Learned estimates of DFT results for known or invented materials:

Formula	Symmetry	System	Theory	Surface energy [J/m²]
V4Ru8NO3	Fm-3m	(100) surface	ML-r2SCAN+rVV10	2.42
CdAgB4Ru2	Cmm2	(201) surface	ML-r2SCAN meta-GGA	1.33
CaB7S3N5O2(110) surface	C2/c	-	ML-r2SCAN meta-GGA	1.02
Au-Ba-Mg compound AuBaMg2	Fm-3m	(321) face	ML-r2SCAN meta-GGA	0.47
Bi4As3Rh(10-1) surface	Pm	-	ML-r2SCAN+rVV10	0.54
calcium manganese boride (Ca3Mn6B)	P-1	(100) face	ML-r2SCAN meta-GGA	0.98
calcium magnesium molybdenum oxide (Ca2MgMoO6)	C2/m	(100) face	ML-r2SCAN meta-GGA	1.20
YAc3Be4O10	P1	(101) surface	ML-r2SCAN meta-GGA	1.22